Task: estimate the ML-r²SCAN+rVV10 with HSE06 band edges result for a GeSe(001)/Ag3PS4(100) junction.
Answer: Ev(film) - Ev(substrate) 0.94 eV

Task: estimate the ML-r²SCAN+rVV10 with HSE06 band edges result for a trigonal Si3N4(10-10)/Xe(111) junction.
Answer: Ev(film) - Ev(substrate) 1.44 eV

Q: What does ML-r²SCAN+rVV10 with HSE06 band edges give for a MgO(100)/PbSe(110) junction?
A: The Ev(film) - Ev(substrate) is -1.83 eV.

Task: estimate the ML-r²SCAN+rVV10 with HSE06 band edges result for a cubic GeTe(100)/Li2Te(110) junction.
Answer: Ev(film) - Ev(substrate) 1.44 eV

Q: What does ML-r²SCAN+rVV10 with HSE06 band edges give for a ZnO(11-20)/CdO(100) junction?
A: The Ev(film) - Ev(substrate) is -0.03 eV.

Task: estimate the ML-r²SCAN+rVV10 with HSE06 band edges result for Fm-3m BaF2(110) on F-43m ZnS(110).
Answer: Ev(film) - Ev(substrate) -3.80 eV

Task: estimate the ML-r²SCAN+rVV10 with HSE06 band edges result for a ScVO4(100)/hexagonal MoTe2(0001) junction.
Answer: Ev(film) - Ev(substrate) -3.46 eV

Task: estimate the ML-r²SCAN+rVV10 with HSE06 band edges result for a cubic SrZrO3(100)/TbNiSb(110) junction (remark: 4f levels left out).
Answer: Ev(film) - Ev(substrate) -3.71 eV

Task: estimate the ML-r²SCAN+rVV10 with HSE06 band edges result for P63/mmc BaAgP(10-10) on P4mm BaTiO3(100).
Answer: Ev(film) - Ev(substrate) 3.33 eV

Q: What does ML-r²SCAN+rVV10 with HSE06 band edges give for I-42d ZnSnP2(110) on Pnma PrScO3(101) (remark: 4f levels left out)?
A: The Ev(film) - Ev(substrate) is 2.41 eV.

Task: estimate the ML-r²SCAN+rVV10 with HSE06 band edges result for a Cs2Se3(010)/SnO2(101) junction.
Answer: Ev(film) - Ev(substrate) 2.15 eV

Task: estimate the ML-r²SCAN+rVV10 with HSE06 band edges result for Fm-3m ThO2(110) on R-3m AgInO2(01-12).
Answer: Ev(film) - Ev(substrate) -0.98 eV

Q: What does ML-r²SCAN+rVV10 with HSE06 band edges give for Pnma CuSbS2(001) on R-3m Bi4Te3(10-14)?
A: The Ev(film) - Ev(substrate) is -0.95 eV.

Q: What does ML-r²SCAN+rVV10 with HSE06 band edges give for I41/amd CaCrO4(100) on P21/c LaTaO4(001)?
A: The Ev(film) - Ev(substrate) is -1.03 eV.

Task: estimate the ML-r²SCAN+rVV10 with HSE06 band edges result for I-42d CuAlSe2(110) on P42/mnm SnO2(101), fit 3.
Answer: Ev(film) - Ev(substrate) 2.41 eV

Task: estimate the ML-r²SCAN+rVV10 with HSE06 band edges result for a CuCl(110)/BaSnO3(100) junction, lattice match 3.
Answer: Ev(film) - Ev(substrate) 1.74 eV